Neural-network predictions for real and hypothetical materials (not calculations).

Calculations on the Ge0.9375Si0.0625/Ge0.6875Si0.3125 heterojunction, (110) orientation, at the in-plane lattice constant of Si with ML-HSE06+SOC (remark: this method failed a lab check) yield a ΔEv (first layer relative to the second layer) of 0.28 eV.

With ML-HSE06+SOC, we obtain for In0.6875Ga0.3125P/In0.3125Al0.6875As0.4375P0.5625 on In0.269Ga0.731As(110) (remark: this method failed a lab check) a ΔEv (first layer relative to the second layer) of 0.09 eV.

Calculations on In0.5Ga0.5As0.5625P0.4375/In0.25Al0.75As0.8125Sb0.1875 on In0.375Al0.625As(001) with ML-HSE06+SOC (remark: this method failed a lab check) yield a ΔEv (first layer relative to the second layer) of -0.04 eV.

Calculations on the In0.1875Ga0.8125As0.6875Sb0.3125/ZnS heterojunction, (001) orientation, at the in-plane lattice constant of Zn0.5625Cd0.4375Se with ML-HSE06+SOC (remark: this method failed a lab check) yield a ΔEv (first layer relative to the second layer) of 1.50 eV.

With ML-HSE06+SOC, we obtain for the Zn0.25Mg0.75S0.75Se0.25/In0.3125Al0.25Ga0.4375As heterojunction, (001) orientation, at the in-plane lattice constant of Ge (remark: this method failed a lab check) a ΔEv (first layer relative to the second layer) of -1.99 eV.

With ML-HSE06+SOC, we obtain for GaAs0.5P0.5/In0.1875Al0.0625Ga0.75As0.5P0.5 on Ge0.9Sn0.1(001) (remark: this method failed a lab check) a ΔEv (first layer relative to the second layer) of 0.08 eV.

With ML-HSE06+SOC, we obtain for the Ga0.9375In0.0625As/AlSb0.125As0.875 heterojunction, (001) orientation, at the in-plane lattice constant of Si0.5Ge0.5 (remark: this method failed a lab check) a ΔEv (first layer relative to the second layer) of 0.32 eV.

With ML-HSE06+SOC, we obtain for the Zn0.8125Mg0.1875O/GaN heterojunction, (0001) orientation, at the in-plane lattice constant of GaN (remark: this method failed a lab check) a ΔEv (first layer relative to the second layer) of -0.06 eV.

With ML-HSE06+SOC, we obtain for the Ga0.6875In0.3125As/In0.4375Al0.5625As0.5625P0.4375 heterojunction, (001) orientation, at the in-plane lattice constant of GaSb (remark: this method failed a lab check) a ΔEv (first layer relative to the second layer) of 0.42 eV.

With ML-HSE06+SOC, we obtain for the In0.0625Ga0.9375As0.8125P0.1875/Al0.75In0.25As heterojunction, (001) orientation, at the in-plane lattice constant of InP (remark: this method failed a lab check) a ΔEv (first layer relative to the second layer) of 0.46 eV.

With ML-HSE06+SOC, we obtain for the Al0.375In0.625P/In0.3125Ga0.6875As0.9375P0.0625 heterojunction, (001) orientation, at the in-plane lattice constant of GaP0.1875Sb0.8125 (remark: this method failed a lab check) a ΔEv (first layer relative to the second layer) of -0.54 eV.

With ML-HSE06+SOC, we obtain for the In0.5Al0.5As0.875P0.125/Al0.6875In0.3125As heterojunction, (001) orientation, at the in-plane lattice constant of InP (remark: this method failed a lab check) a ΔEv (first layer relative to the second layer) of -0.02 eV.

Calculations on the Ga0.25Al0.75N/Ga0.8125In0.1875N heterojunction, (0001) orientation, at the in-plane lattice constant of GaN with ML-HSE06+SOC (remark: this method failed a lab check) yield a ΔEv (first layer relative to the second layer) of -0.65 eV.

Calculations on the Ga0.875In0.125As/Ga0.875Al0.125As heterojunction, (110) orientation, at the in-plane lattice constant of Ge with ML-HSE06+SOC (remark: this method failed a lab check) yield a ΔEv (first layer relative to the second layer) of 0.15 eV.

With ML-HSE06+SOC, we obtain for the Cd0.1875Zn0.8125Te/CdTe0.1875Se0.8125 heterojunction, (001) orientation, at the in-plane lattice constant of Hg0.5Mg0.5Se (remark: this method failed a lab check) a ΔEv (first layer relative to the second layer) of 0.56 eV.

With ML-HSE06+SOC, we obtain for Al0.1875Ga0.8125N/In0.3125Al0.6875N on AlN(0001) (remark: this method failed a lab check) a ΔEv (first layer relative to the second layer) of -0.20 eV.